Surrogate-model predictions (not simulated directly).

ML-r²SCAN+rVV10 run on ZnCa2S3 (Fdd2), (100) surface finished: ionization potential (IP) = 5.4 eV
ML-r²SCAN+rVV10 run on bilayer ScCl3 (remark: this method failed a lab check) finished: separation energy per unit area = 0.16 J m⁻²
ML-r²SCAN on a learned potential's paths run on Na2ZrTeO6 (R3, No. 146), Te vacancy (Vac_{Te}) diffusion, ion charge: 1, path: the easiest finished: migration energy = 2.5 eV
ML-r²SCAN with HSE06 band edges run on Be on a CdS (000-1) substrate (remark: this method failed a lab check) finished: Schottky barrier Φ_n = 0.1 eV
ML-r²SCAN and r²SCAN+rVV10 run on Ag2HgS2 (C2/m, No. 12) finished: electronic contribution to the dielectric constant = 7.0
ML-r²SCAN+rVV10 with HSE06 band edges run on cubic LaN (100)/rock-salt NdN (100) (remark: 4f levels left out) finished: valence band lineup (LaN measured from NdN) = -0.1 eV
ML-r²SCAN+rVV10 with HSE06 band edges run on Rh(001) on CaTiO3(001) (orthorhombic perovskite structure) finished: Schottky barrier Φ_n = 0.6 eV
ML-HSE06 run on Sb2O2(SO3) (P1) finished: electronic contribution to the dielectric constant = 4.0
ML-r²SCAN run on YCuP2S6 (P-1, No. 2) finished: m_h* = 2.3 mₑ
ML-r²SCAN run on amorphous W34Hf33Ga21Ba12 oxide (remark: a learned potential made the glass) finished: low-frequency dielectric constant = 12
ML-r²SCAN run on RhV on amorphous SiO2 (remark: a learned potential made the glass) finished: unrelaxed work of adhesion = 1.2 J m⁻²
ML-r²SCAN run on Au5Sn on an InAlAs2 (001) substrate finished: specific interface energy γ_i = 0.3 J m⁻²